Estimates from a network trained on simulations for known or invented materials (not calculations)

- tetragonal Ti₅Se₄(110)/cubic NaCl(100) interface: ML-r2SCAN+rVV10 (remark: this method failed a lab check) work of separation (WoS) 0.3 J/m2
- orthorhombic LaAsTe(001)/trigonal Rb₂PtC₂(101̄0) interface: ML-r2SCAN+rVV10 (remark: this method failed a lab check) work of separation (WoS) 0.5 J/m2
- hexagonal NbSe₂(0001)/hexagonal AlN(0001)B interface, lattice match 2: ML-r2SCAN+rVV10 (remark: this method failed a lab check) work of separation (WoS) 0.8 J/m2
- trigonal SiTe₂(0001)/α-Bi₂Ti₄O₁₁(100) interface: ML-r2SCAN+rVV10 (remark: this method failed a lab check) work of separation (WoS) 0.2 J/m2
- cubic BaZrO₃(110)/hexagonal La(0001) interface: ML-r2SCAN+rVV10 (remark: this method failed a lab check) work of separation (WoS) 1.8 J/m2
- bcc V(111)/hexagonal Cd(0001) interface: ML-r2SCAN+rVV10 (remark: this method failed a lab check) work of separation (WoS) 2.7 J/m2
- P42/mnm MoO2(100) on F-43m BP(110): ML-r2SCAN+rVV10 (remark: this method failed a lab check) work of separation (WoS) 1.8 J/m2
- SnSe(100) [Pnma]/ferroelectric orthorhombic HfO₂(110) interface: ML-r2SCAN+rVV10 (remark: this method failed a lab check) work of separation (WoS) 0.8 J/m2
- delafossite PtCoO₂(0001)/rhombohedral In₆WO₁₂(0001) interface: ML-r2SCAN+rVV10 (remark: this method failed a lab check) work of separation (WoS) 2.8 J/m2
- L21 Co₂FeAl(110)/kesterite Cu₂ZnSnS₄(100) interface: ML-r2SCAN+rVV10 (remark: this method failed a lab check) work of separation (WoS) 2.1 J/m2
- P63/mmc TiSe(10-10) on F-43m CdSe(110): ML-r2SCAN+rVV10 (remark: this method failed a lab check) work of separation (WoS) 0.6 J/m2
- monoclinic InGa₃N₄(010) [wurtzite (11-20)]/cubic AlSb(110) interface: ML-r2SCAN+rVV10 (remark: this method failed a lab check) work of separation (WoS) 1.3 J/m2
- L12 NbRh₃(100)/cubic CoAl(100) interface, lattice match 2: ML-r2SCAN+rVV10 (remark: this method failed a lab check) work of separation (WoS) 5.9 J/m2
- tetragonal NbP(103)/hexagonal MoN(101̄1) interface: ML-r2SCAN+rVV10 (remark: this method failed a lab check) work of separation (WoS) 3.0 J/m2
- Fm-3m Co2FeAl(111) on Cmcm ZrTe5(010): ML-r2SCAN+rVV10 (remark: this method failed a lab check) work of separation (WoS) 1.9 J/m2
- trigonal SrZn₂P₂(0001)/orthorhombic InVO₄(011) interface: ML-r2SCAN+rVV10 (remark: this method failed a lab check) work of separation (WoS) 0.8 J/m2
- tetragonal Bi₂O₂Se(101)/tetragonal Bi₂O₂Se(112) interface, lattice match 3: ML-r2SCAN+rVV10 (remark: this method failed a lab check) work of separation (WoS) 0.7 J/m2
- tetragonal NbAs(001)/cubic NdB₆(111) interface: ML-r2SCAN+rVV10 (remark: this method failed a lab check) work of separation (WoS) 3.3 J/m2
- rhombohedral RbLaS₂(101̄4)/orthorhombic YGe₃(010) interface: ML-r2SCAN+rVV10 (remark: this method failed a lab check) work of separation (WoS) 1.1 J/m2
- perovskite KMgH₃(100)/cubic TiNiSn(100) interface, lattice match 2: ML-r2SCAN+rVV10 (remark: this method failed a lab check) work of separation (WoS) 1.3 J/m2
- fluorite-type NiSi₂(110)/orthorhombic YAlO₃(100) interface, lattice match 2: ML-r2SCAN+rVV10 (remark: this method failed a lab check) work of separation (WoS) 1.3 J/m2
- P63/mmc InSe(0001) on Fd-3m PrMg2(110): ML-r2SCAN+rVV10 (remark: this method failed a lab check) work of separation (WoS) 1.7 J/m2
- L21 Co₂FeAl(100)/tetragonal CoPt(101) interface: ML-r2SCAN+rVV10 (remark: this method failed a lab check) work of separation (WoS) 4.7 J/m2
- Pbcn FeAl3Si2(001) on I-4 Cu2ZnSnS4(001): ML-r2SCAN+rVV10 (remark: this method failed a lab check) work of separation (WoS) 2.5 J/m2